indium oxide chloride (InOCl) (R-3m, rhombohedral), temperature: 300 | ML-r2SCAN+D4 | average lattice thermal conductivity κ_L at room temperature without isotope scattering (Boltzmann transport equation, r2SCAN): 10.5 W/(m K)
SrCdF4 (I41/a, tetragonal) | ML-r2SCAN | average lattice thermal conductivity κ_L at room temperature without isotope scattering (Boltzmann transport equation, r2SCAN): 1.64 W/(m K)
K2Ca9Sb2RuO17 (Cm, monoclinic), temperature: 300 K | ML-r2SCAN | lattice contribution to thermal conductivity in the isotopically pure limit: 3.06 W/(m K)
Sr3Rh2O9 (Pcca, orthorhombic), temperature: 300 K | ML-r2SCAN | lattice contribution to thermal conductivity in the isotopically pure limit: 1.47 W/(m K)